Surrogate-model predictions for real and hypothetical materials (not calculations)

Compound; Method; Remark; Mass density (ρ) [g/cm³]
amorphous Ga14Se70S16; ML-r2SCAN+rVV10; a learned potential made the glass; 4.04
amorphous Sn59In29Sb12 oxide; ML-r2SCAN+rVV10; a learned potential made the glass; 6.62
amorphous 74.2ZnO·25.8Ga2O3; ML-r2SCAN+rVV10; a learned potential made the glass; 5.33
amorphous 50.4Ta2O5·33.1HfO2·16.5SiO2; ML-r2SCAN+rVV10; a learned potential made the glass; 7.30
amorphous W77P23; ML-DFT (r2SCAN); a learned potential made the glass; 15.99
amorphous 81.7ZnO·11.8B2O3·6.5Ga2O3; ML-r2SCAN+rVV10; a learned potential made the glass; 4.84
amorphous Hf0.95La0.05O1.293N0.454; ML-r2SCAN+rVV10; a learned potential made the glass; 9.66
amorphous 40.9La2O3·54TiO2·5.1Y2O3; ML-r2SCAN+rVV10; a learned potential made the glass; 5.48